The numbers that follow are not calculations or measurements: all are machine-learned estimates of what the specified method would give. Some random noise has been added.

If ML-predicted HSE06 hybrid DFT is used for the (Si_C + Ag_i) complex in cubic diamond (carbon), the resulting pair binding energy (neutral defects, energy cost of separating the pair) is about 0.7 eV.
The ML-predicted HSE06 hybrid DFT number for the binding energy (positive if they attract) (between neutral defects) of the complex formed by Mg on the Al site and Ni on the Al site in θ-Al2O3 (C2/m, no. 12) is about 0.9 eV.
When N_i–Te_O in monoclinic ZrO2 (P2_1/c, monoclinic) is treated with ML-predicted HSE06 hybrid DFT, the pairing energy (> 0 is attractive) for neutral pair from neutral constituents is about 2.14 eV.
[ML-predicted HSE06 hybrid DFT] The association energy (> 0 is attractive) for neutral defects for a Ge$_{Sn}$-Ta$_{i}$ pair in cassiterite (tin(IV) oxide) is 1.65 eV.
The table lists the ML-predicted HSE06 hybrid DFT binding energy (neutral defects, positive if bound) for the Sc–As complex (Scᵢ–As_O) in MgO as about 6.50 eV.
The value we adopt for the ML-predicted HSE06 hybrid DFT binding energy of the complex for neutral pair from neutral constituents (positive means attraction) of O_N-Agᵢ in gallium(III) nitride is 1.5 eV.
With ML-predicted HSE06 hybrid DFT, the pairing energy (isolated defects minus complex) for neutral defects for Au on N's site next to interstitial Fe in sinoite (Si2N2O) is about 4.1 eV.
This section concerns a Sn_{Al}-Al_{i} pair in wurtzite aluminum nitride (P63mc, #186), whose binding energy of the complex (isolated defects minus complex) for neutral defects in ML-predicted HSE06 hybrid DFT is 0.4 eV.
System: Ge on Mo's site next to interstitial Pd in 2H-MoS2 (P63/mmc); functional: ML-predicted HSE06 hybrid DFT; binding energy of the complex (neutral defects, > 0 is attractive): about 1.3 eV.
ML-predicted HSE06 hybrid DFT binding energy (neutral pair from neutral constituents, > 0 is attractive) for a pair made of a copper-site vacancy and a platinum interstitial defect in cuprite Cu2O: 3.59 eV.
If you need the binding energy Eb for neutral pair from neutral constituents (positive if bound) for a pair made of the sodium interstitial and the niobium interstitial in InP, ML-predicted HSE06 hybrid DFT gives 0.77 eV.
Estimated binding energy (positive if they attract) (between neutral defects) for Cr in an interstitial position paired with Be replacing Si in 3C-carborundum (ML-predicted HSE06 hybrid DFT): 5.0 eV.
For the binding energy (positive if they attract) (between neutral defects) for Be on B's site next to interstitial Li in h-BN (P63/mmc), the ML-predicted HSE06 hybrid DFT value is 5.0 eV.
In the ML-predicted HSE06 hybrid DFT description of the In$_{La}$–Mo$_{i}$ center in hexagonal La$_{2}$O$_{3}$, the binding energy (positive if they attract) (between neutral defects) is about 1.11 eV.
